Estimates, from a fitted model

Here, PbTi0.24Sn0.76O3 has an ML-estimated static dielectric constant of 280.